Q: What does ML-HSE06 + SOC give for the junction between Ga0.625Al0.375N and Al0.75In0.25N, (0001) orientation, at the in-plane lattice constant of Al0.1875Ga0.8125N (remark: this method failed a lab check)?
A: The electron barrier from the first layer into the second is -0.39 eV.

Task: estimate the ML-HSE06 + SOC result for the junction between Ga0.5In0.5As and Al0.625In0.375As, (001) orientation, at the in-plane lattice constant of GaSb (remark: this method failed a lab check).
Answer: electron barrier from the first layer into the second 0.69 eV

Q: What does ML-HSE06 + SOC give for Ge/Zn0.6875Mg0.3125S0.625Te0.375 on Si0.75Ge0.25(001) (remark: this method failed a lab check)?
A: The electron barrier from the first layer into the second is 0.10 eV.

Task: estimate the ML-HSE06 + SOC result for the junction between GaSb0.5As0.5 and Al0.3125In0.6875As, (110) orientation, at the in-plane lattice constant of GaSb (remark: this method failed a lab check).
Answer: electron barrier from the first layer into the second -0.03 eV

Q: What does ML-HSE06 + SOC give for the junction between Mg0.5Cd0.5Se and InP, (001) orientation, at the in-plane lattice constant of InP (remark: this method failed a lab check)?
A: The electron barrier from the first layer into the second is -0.19 eV.

Q: What does ML-HSE06 + SOC give for the junction between Ga0.875Al0.125As and Hg0.5625Zn0.4375S0.9375Te0.0625, (001) orientation, at the in-plane lattice constant of GaSb (remark: this method failed a lab check)?
A: The electron barrier from the first layer into the second is -0.37 eV.

Task: estimate the ML-HSE06 + SOC result for the junction between Ga0.6875In0.3125As and In0.875Al0.125As0.375P0.625, (110) orientation, at the in-plane lattice constant of ZnSe (remark: this method failed a lab check).
Answer: electron barrier from the first layer into the second 0.10 eV

Q: What does ML-HSE06 + SOC give for In0.875Ga0.125As/In0.3125Al0.625Ga0.0625As0.9375P0.0625 on GaAs(001) (remark: this method failed a lab check)?
A: The electron barrier from the first layer into the second is 0.88 eV.

Q: What does ML-HSE06 + SOC give for In0.625Ga0.375As/GaP0.125Sb0.875 on GaAs(001) (remark: this method failed a lab check)?
A: The electron barrier from the first layer into the second is 0.65 eV.

Q: What does ML-HSE06 + SOC give for CdS0.9375Te0.0625/In0.625Al0.375P on GaP(001) (remark: this method failed a lab check)?
A: The electron barrier from the first layer into the second is 0.64 eV.

Q: What does ML-HSE06 + SOC give for MgS0.875Te0.125/InP on Ge(110) (remark: this method failed a lab check)?
A: The electron barrier from the first layer into the second is -0.69 eV.

Task: estimate the ML-HSE06 + SOC result for the junction between Ga0.125In0.875Sb and Al0.375In0.625Sb, (001) orientation, at the in-plane lattice constant of In0.25Al0.75Sb (remark: this method failed a lab check).
Answer: electron barrier from the first layer into the second 0.47 eV

Q: What does ML-HSE06 + SOC give for the junction between Ge0.65625Si0.34375 and AlAs, (001) orientation, at the in-plane lattice constant of Si0.4375Ge0.5625 (remark: this method failed a lab check)?
A: The electron barrier from the first layer into the second is -0.07 eV.

Task: estimate the ML-HSE06 + SOC result for the junction between MgSe and Al0.4375In0.5625P, (001) orientation, at the in-plane lattice constant of GaAs (remark: this method failed a lab check).
Answer: electron barrier from the first layer into the second -0.14 eV

Q: What does ML-HSE06 + SOC give for the junction between InP0.25As0.75 and Al0.625Ga0.375As0.5625Sb0.4375, (001) orientation, at the in-plane lattice constant of GaAs (remark: this method failed a lab check)?
A: The electron barrier from the first layer into the second is 0.76 eV.

Task: estimate the ML-HSE06 + SOC result for the junction between Ga0.8125Al0.1875As and GaP, (001) orientation, at the in-plane lattice constant of GaAs (remark: this method failed a lab check).
Answer: electron barrier from the first layer into the second -0.11 eV

Q: What does ML-HSE06 + SOC give for the junction between Cd0.25Mg0.75Se0.6875Te0.3125 and Hg0.3125Zn0.5625Cd0.125S0.125Se0.875, (001) orientation, at the in-plane lattice constant of InP (remark: this method failed a lab check)?
A: The electron barrier from the first layer into the second is -1.02 eV.

Q: What does ML-HSE06 + SOC give for the junction between Ge and Ga0.75Al0.25As, (110) orientation, at the in-plane lattice constant of In0.3125Ga0.6875As (remark: this method failed a lab check)?
A: The electron barrier from the first layer into the second is 0.25 eV.

Task: estimate the ML-HSE06 + SOC result for the junction between InP and Al0.5625In0.4375As, (001) orientation, at the in-plane lattice constant of GaAs (remark: this method failed a lab check).
Answer: electron barrier from the first layer into the second 0.37 eV

Task: estimate the ML-HSE06 + SOC result for the junction between Ga0.8125In0.1875As and In0.25Ga0.75As0.5625Sb0.4375, (110) orientation, at the in-plane lattice constant of Ge (remark: this method failed a lab check).
Answer: electron barrier from the first layer into the second 0.02 eV

Q: What does ML-HSE06 + SOC give for the junction between Al0.625In0.375P and GaP0.5As0.5, (001) orientation, at the in-plane lattice constant of AlP (remark: this method failed a lab check)?
A: The electron barrier from the first layer into the second is 0.47 eV.

Q: What does ML-HSE06 + SOC give for the junction between ZnSe and Ga0.125Al0.875As, (110) orientation, at the in-plane lattice constant of Ge (remark: this method failed a lab check)?
A: The electron barrier from the first layer into the second is 0.23 eV.

Task: estimate the ML-HSE06 + SOC result for the junction between Ga0.1875In0.8125As and Al0.25In0.75As, (001) orientation, at the in-plane lattice constant of GaSb (remark: this method failed a lab check).
Answer: electron barrier from the first layer into the second 0.32 eV

Q: What does ML-HSE06 + SOC give for In0.5Ga0.5As/In0.75Ga0.25P on InP(110) (remark: this method failed a lab check)?
A: The electron barrier from the first layer into the second is 0.25 eV.

Q: What does ML-HSE06 + SOC give for Cd0.375Mg0.625S/Zn0.6875Mg0.3125Se on GaAs(001) (remark: this method failed a lab check)?
A: The electron barrier from the first layer into the second is 0.14 eV.

Task: estimate the ML-HSE06 + SOC result for the junction between Ga0.5Al0.5P and Ga0.6875Al0.3125As, (001) orientation, at the in-plane lattice constant of AlAs0.5P0.5 (remark: this method failed a lab check).
Answer: electron barrier from the first layer into the second 0.39 eV

Task: estimate the ML-HSE06 + SOC result for the junction between GaSb and In0.25Al0.75As0.1875Sb0.8125, (001) orientation, at the in-plane lattice constant of GaSb (remark: this method failed a lab check).
Answer: electron barrier from the first layer into the second 0.44 eV

Task: estimate the ML-HSE06 + SOC result for the junction between InAs and In0.375Al0.5Ga0.125As0.5Sb0.5, (001) orientation, at the in-plane lattice constant of AlSb (remark: this method failed a lab check).
Answer: electron barrier from the first layer into the second 0.86 eV

Q: What does ML-HSE06 + SOC give for the junction between In0.1875Al0.625Ga0.1875As and GaAs, (001) orientation, at the in-plane lattice constant of GaAs (remark: this method failed a lab check)?
A: The electron barrier from the first layer into the second is -0.25 eV.

Task: estimate the ML-HSE06 + SOC result for the junction between Al0.5In0.5As and Al0.375Ga0.625As0.5625Sb0.4375, (110) orientation, at the in-plane lattice constant of In0.5Ga0.5As (remark: this method failed a lab check).
Answer: electron barrier from the first layer into the second 0.26 eV

Task: estimate the ML-HSE06 + SOC result for the junction between Cd0.8125Zn0.1875Se and In0.1875Al0.8125As0.125Sb0.875, (001) orientation, at the in-plane lattice constant of InP (remark: this method failed a lab check).
Answer: electron barrier from the first layer into the second 0.95 eV

Q: What does ML-HSE06 + SOC give for the junction between In0.25Ga0.75As0.4375P0.5625 and GaAs, (001) orientation, at the in-plane lattice constant of GaP (remark: this method failed a lab check)?
A: The electron barrier from the first layer into the second is 0.02 eV.